{"compound": "film of hexagonal WC(11-20) on orthorhombic PbZrO3(001)", "method": "ML-r2SCAN+rVV10 with HSE06 band edges", "remark": "this method failed a lab check", "electron Schottky barrier [eV]": 0.75}
{"compound": "film of cubic Al(110) on monoclinic As2Se3(010)", "method": "ML-r2SCAN+rVV10 with HSE06 band edges", "remark": "this method failed a lab check", "electron Schottky barrier [eV]": 1.02}
{"compound": "film of cubic Ir(100) on InSe(0001) [P-6m2]", "method": "ML-r2SCAN+rVV10 with HSE06 band edges", "remark": "this method failed a lab check", "electron Schottky barrier [eV]": 0.26}
{"compound": "film of cubic Rh(100) on hexagonal LiO(10-12)", "method": "ML-r2SCAN+rVV10 with HSE06 band edges", "remark": "this method failed a lab check", "electron Schottky barrier [eV]": 2.32}
{"compound": "film of cubic Au(100) on cubic SrTiO3(110)", "method": "ML-r2SCAN+rVV10 with HSE06 band edges", "remark": "this method failed a lab check", "electron Schottky barrier [eV]": 0.54}
{"compound": "film of cubic Cu(110) on hexagonal WS2(0001)", "method": "ML-r2SCAN+rVV10 with HSE06 band edges", "remark": "this method failed a lab check", "electron Schottky barrier [eV]": 0.54}
{"compound": "film of tetragonal In(001) on trigonal Te(10-10)", "method": "ML-r2SCAN+rVV10 with HSE06 band edges", "remark": "this method failed a lab check", "electron Schottky barrier [eV]": 0.22}
{"compound": "film of hexagonal Os(10-11) on RbClO3(11-20) [R3m]", "method": "ML-r2SCAN+rVV10 with HSE06 band edges", "remark": "this method failed a lab check", "electron Schottky barrier [eV]": 2.69}
{"compound": "film of trigonal Sc2C(0001) on orthorhombic GdGaO3(001)", "method": "ML-r2SCAN+rVV10 with HSE06 band edges", "remark": "this method failed a lab check; 4f levels left out", "electron Schottky barrier [eV]": 1.72}
{"compound": "film of hexagonal Cd(0001) on hexagonal ZnO(11-20)", "method": "ML-r2SCAN+rVV10 with HSE06 band edges", "remark": "this method failed a lab check", "electron Schottky barrier [eV]": 0.05}
{"compound": "I41md NbAs(101) on R-3m YOF(0001)", "method": "ML-r2SCAN+rVV10 with HSE06 band edges", "remark": "this method failed a lab check", "electron Schottky barrier [eV]": 2.47}
{"compound": "film of cubic FeNi3(110) on tetragonal GeO2(100), coincidence cell 2", "method": "ML-r2SCAN+rVV10 with HSE06 band edges", "remark": "this method failed a lab check", "electron Schottky barrier [eV]": 0.29}